These calculated values have been blurred a little, so none is exact

[approximate HSE] rutile GeO2 (P4_2/mnm, #136), Al atom occupying a Ge lattice site paired with a missing O atom (AlGe–VO): pair binding energy for p-type limit, EF = Ev (positive if bound) = 0.84 eV
[approximate HSE] ZB InP, O atom occupying a P lattice site paired with a missing P atom (OP–VP) (remark: the host may rearrange around O_P–v_P(0)): pair binding energy for neutral defects (positive if bound) = 1.02 eV
[approximate HSE] C (Fd-3m, #227), substitutional Ge dopant paired with a substitutional Sn dopant (GeC–SnC) (remark: Ge_C–Sn_C(0) may not be converged): pair binding energy for Ge_C^{0} + Sn_C^{0} -> (Ge_C-Sn_C)^{0} (positive if bound) = -3.65 eV
[approximate HSE] zinc-blende CdTe, Ga atom occupying a Cd lattice site paired with H at an interstitial site (Ga_Cd–H_i): pair binding energy for p-type limit, EF = Ev (positive if bound) = -0.64 eV